Formula  Theory  Remark  Young's modulus [GPa]
Co₈₆Si₄Zr₁₀ glass  ML-DFT-r2SCAN  a learned potential made the glass; the modulus is about 15% above a fully relaxed glass's  149
Fe₈₄P₈Zr₈ glass  ML-DFT-r2SCAN  a learned potential made the glass; the modulus is about 15% above a fully relaxed glass's  137
Sn₀.₈₁Ga₀.₁₁W₀.₀₈O₂.₀₂₅ glass  ML-r²SCAN+rVV10  a learned potential made the glass  120
As₁₇Se₅₄Te₂₉ glass  ML-r²SCAN+rVV10  a learned potential made the glass  15.7
Zr₀.₅₇Ta₀.₄₃O₂.₂₁₅ glass  ML-r²SCAN+rVV10  a learned potential made the glass  118
As₆Ga₆₆S₁₈Se₁₀ glass  ML-r²SCAN+rVV10  a learned potential made the glass  70
Al₀.₆₁Y₀.₁₆Na₀.₁₅Si₀.₀₈OxNy glass (N/(N+O) = 0.21)  ML-r²SCAN+rVV10  a learned potential made the glass  123
amorphous Ni67Ta22B11  ML-DFT-r2SCAN  a learned potential made the glass; the modulus is about 15% above a fully relaxed glass's  151
In₀.₈₂Y₀.₀₉Hf₀.₀₅Sn₀.₀₄O₁.₅₄₅ glass  ML-r²SCAN+rVV10  a learned potential made the glass  111
In₉Se₁₇Te₇₄ glass  ML-r²SCAN+rVV10  a learned potential made the glass  20.1
amorphous B40H29W31 at 1.960 g/cm³  ML-r²SCAN+rVV10  a learned potential made the glass  199
amorphous Fe73Si27 at 2.413 g/cm³  ML-r²SCAN+rVV10  a learned potential made the glass  195
In₀.₄₈Ga₀.₃₉Sn₀.₁₃O₁.₅₆₅ glass  ML-r²SCAN+rVV10  a learned potential made the glass  115
Bi₀.₃₉Zr₀.₂₆Al₀.₂₁Y₀.₁₄O₁.₆₃ glass  ML-r²SCAN+rVV10  a learned potential made the glass  82
Si₀.₆₄C₀.₂₉H₀.₀₇ glass (ρ = 2.381 g/cm³)  ML-r²SCAN+rVV10  a learned potential made the glass  148
Co₈₃Pb₁₇ glass  ML-DFT-r2SCAN  a learned potential made the glass; the modulus is about 15% above a fully relaxed glass's  90
amorphous Ge74Cu26 oxide  ML-r²SCAN+rVV10  a learned potential made the glass  49.8
Te₀.₆₇P₀.₂₆Zn₀.₀₇O₂.₀₆ glass  ML-r²SCAN+rVV10  a learned potential made the glass  48.4
As₃₁Ge₃₁Te₃₈ glass  ML-r²SCAN+rVV10  a learned potential made the glass  27.5
Si₀.₅₃Al₀.₂₈P₀.₁₉O₁.₉₅₅ glass  ML-r²SCAN+rVV10  a learned potential made the glass  69
Ge₁₁Nb₃₀S₂₄Sb₃₅ glass  ML-r²SCAN+rVV10  a learned potential made the glass  61
As₄₈Ge₈Sn₄₄ glass  ML-r²SCAN+rVV10  a learned potential made the glass  44.3
amorphous Ge44Sb16In6Se34  ML-r²SCAN+rVV10  a learned potential made the glass  39.8
Ti₀.₃₆Zr₀.₂₅Y₀.₂₁Sc₀.₁₈O₁.₈₀₅ glass  ML-r²SCAN+rVV10  a learned potential made the glass  129